These calculated values have been blurred a little, so none is exact

crystal; space group; case; method; remark; result
TiC; Fm-3m; vacancy-mediated Ga diffusion, rock-salt, on Ti's site, paired with a vacancy of Ti; approximate r2SCAN; "The search reached its limit of time before it had tried every likely hop, so a lower path is likelier than usual; In r2SCAN the search met a form with two or more host atoms on other elements' sites, 3.9 eV under the path's top; The C atoms round a vacancy of Ti can bond to each other in many ways, of which a search meets only some"; kinetic barrier to long-range diffusion (in all three dimensions) 7.09 eV
TiO2; I41/amd; +4 state of the interstitial Mo atom, anatase; approximate r2SCAN; "If the spin changes on the way, to 2 unpaired electrons, the barrier in r2SCAN could be as low as 1.45 eV; If the spin changes on the way, to 2 unpaired electrons, the barrier in HSE06 could be as low as 1.45 eV"; migration barrier (in all three dimensions) 1.38 eV
4H-SiC; -; first-neighbour pair formed by the B-on-C substitution and Cl on the C sublattice; approximate HSE06; -; fixed-charge binding energy for B_C(-1) + Cl_C(-1) → B_C–Cl_C(-2) 0.33 eV
hexagonal GaN; -; In on Ga's site next to interstitial N; approximate HSE06; -; location of ε(+1/0) above the valence band edge 1.83 eV
Al2O3; -; Ta in interstitial configuration carrying total charge +5, θ-phase; approximate HSE06; "r2SCAN's barrier changed by +0.77 eV from the smaller supercell to the larger, so it may not be converged in the cell's size; In r2SCAN a form with the displaced host atom further from the guest, or the host further rearranged, lies up to 0.3 eV below the lowest compact form; The r2SCAN search in 240 sites also met a path whose top is at only about 2.1 eV"; migration barrier (along [0 1 0]) 2.84 eV
monoclinic ZrO2; P21/c; complex of substitutional F on the O sublattice and a F_i interstitial; approximate HSE06; "F_O–F_i(+2) can rearrange into a lower defect; F_O–F_i can rearrange into a lower defect"; transition level below conduction band (+2/+1) 4.83 eV
β-Ga2O3; C2/m; oxygen vacancy paired with the oxygen vacancy; approximate HSE06; -; charge-conserving binding energy for v_O(0) + v_O(0) → v_O–v_O(0) 0.17 eV
monoclinic HfO2; P21/c; La on Hf's site next to Sn on Hf's site; approximate HSE06; -; 0/-1 charge-state transition energy above the VBM 0.86 eV
diamond cubic Si; -; nearest-neighbor pair of interstitial H and a Sn_Si substitution; approximate HSE06; -; energy gain upon Sn_Si(0) + H_i(+1) → Sn_Si–H_i(+1) -0.74 eV
germanium; -; Sn_Ge-V_Ge pair; approximate HSE06; -; energy of the -1/-2 transition below the conduction band bottom 0.1 eV
C; Fd-3m; substitutional P on the C site adjacent to S substituting for C; approximate HSE06; -; binding energy of the +2 complex -1.8 eV
beta-Si3N4; -; first-neighbour pair formed by a single C atom replacing Si and substitutional B on the Si site; approximate HSE06; -; transition level above valence band (+1/0) 0.72 eV
Hf0.5Zr0.5O2 in hafnia's polar orthorhombic form, with Hf and Zr in alternate (001) planes; -; empty O lattice site directly beside a single Mg atom replacing Hf; approximate HSE06; -; binding energy (positive if they attract) (Mg_Hf(-2) + v_O(0) → Mg_Hf–v_O(-2)) -0.36 eV
ZnTe; F-43m; Cu migration by the interstitial mechanism, zinc-blende, charge +1; approximate HSE06; -; hopping barrier for long-range diffusion (in all three dimensions) 0.04 eV
wurtzite ZnO; P63mc; one N atom in place of a host O atom paired with the Zn_i defect at nearest-neighbour distance; approximate HSE06; -; equilibrium binding energy at mid-gap 1.55 eV
2H-AlN; -; H interstitial beside Li replacing an Al atom; approximate HSE06; -; binding energy of the +1 complex 1.41 eV